Mo(110)/ScPdSb(110) was studied in ML-r2SCAN+rVV10 with HSE06 band edges (remark: this method failed a lab check), where its hole barrier equals 0.00 eV.
Within ML-r2SCAN+rVV10 with HSE06 band edges, P-62m TaN(10-11) on R-3m GeSb2Te4(0001) (remark: this method failed a lab check) is found to have a hole barrier of 0.35 eV.
Within ML-r2SCAN+rVV10 with HSE06 band edges, WSi2(110)/MnSe(100) (remark: this method failed a lab check) is found to have a hole barrier of 0.81 eV.
Mg(0001)/Y2SiO5(11-1) was studied in ML-r2SCAN+rVV10 with HSE06 band edges (remark: this method failed a lab check), where its hole barrier equals 5.05 eV.
Ni2Si(101)/Nb2O5(100) was studied in ML-r2SCAN+rVV10 with HSE06 band edges (remark: this method failed a lab check), where its hole barrier equals 3.78 eV.
ZrRu(110)/LaCuOSe(100) was studied in ML-r2SCAN+rVV10 with HSE06 band edges (remark: this method failed a lab check), where its hole barrier equals 1.46 eV.
Within ML-r2SCAN+rVV10 with HSE06 band edges, Lu(10-11)/Li2CN2(101) (remark: this method failed a lab check) is found to have a hole barrier of 3.70 eV.
Pt3Te4(0001)/WO3(001) was studied in ML-r2SCAN+rVV10 with HSE06 band edges (remark: this method failed a lab check), where its hole barrier equals 1.96 eV.
Ni3Se2(10-11)/t-ZrO2(001) was studied in ML-r2SCAN+rVV10 with HSE06 band edges (remark: this method failed a lab check), where its hole barrier equals 4.32 eV.
Within ML-r2SCAN+rVV10 with HSE06 band edges, P63/mmc Ho(10-10) on Aea2 Si2CN4(100) (remark: this method failed a lab check; 4f levels left out) is found to have a hole barrier of 3.54 eV.
Within ML-r2SCAN+rVV10 with HSE06 band edges, Y2C3(100)/AlPO4(10-10), coincidence cell 2 (remark: this method failed a lab check) is found to have a hole barrier of 6.50 eV.
Nb3Au(100)/TcP3(100) was studied in ML-r2SCAN+rVV10 with HSE06 band edges (remark: this method failed a lab check), where its hole barrier equals 0.75 eV.
Within ML-r2SCAN+rVV10 with HSE06 band edges, AuZn(110)/CaCd2Sb2(01-11), coincidence cell 4 (remark: this method failed a lab check) is found to have a hole barrier of 0.00 eV.
Within ML-r2SCAN+rVV10 with HSE06 band edges, TiN(100)/ZnCN2(110), coincidence cell 2 (remark: this method failed a lab check) is found to have a hole barrier of 3.10 eV.
Within ML-r2SCAN+rVV10 with HSE06 band edges, LaRh2(110)/AlInN2(100) [wurtzite (11-20)] (remark: this method failed a lab check) is found to have a hole barrier of 1.71 eV.
Within ML-r2SCAN+rVV10 with HSE06 band edges, Pm-3m RuAl(111) on Cmc21 Ag2GeS3(010) (remark: this method failed a lab check) is found to have a hole barrier of 1.06 eV.
Within ML-r2SCAN+rVV10 with HSE06 band edges, ScAs(100)/InAsO4(001) [Cmcm] (remark: this method failed a lab check) is found to have a hole barrier of 2.73 eV.
Within ML-r2SCAN+rVV10 with HSE06 band edges, NbIr3(110)/KHgF3(110) (remark: this method failed a lab check) is found to have a hole barrier of 2.04 eV.
Within ML-r2SCAN+rVV10 with HSE06 band edges, Hf2Si(101)/AlN(11-20) (remark: this method failed a lab check) is found to have a hole barrier of 3.28 eV.
Ga(001)/SnSe(111) [Cmcm] was studied in ML-r2SCAN+rVV10 with HSE06 band edges (remark: this method failed a lab check), where its hole barrier equals 0.33 eV.
Within ML-r2SCAN+rVV10 with HSE06 band edges, PtGe(001)/ferroelectric orthorhombic HfO2(100) (remark: this method failed a lab check) is found to have a hole barrier of 4.26 eV.
Within ML-r2SCAN+rVV10 with HSE06 band edges, Co2MnGe(100)/SnO2(110) (remark: this method failed a lab check) is found to have a hole barrier of 3.01 eV.
CuS(0001)/Y3GaO6(110) was studied in ML-r2SCAN+rVV10 with HSE06 band edges (remark: this method failed a lab check), where its hole barrier equals 3.27 eV.
Within ML-r2SCAN+rVV10 with HSE06 band edges, NbAs(001)/cubic ZrO2(111) (remark: this method failed a lab check) is found to have a hole barrier of 3.93 eV.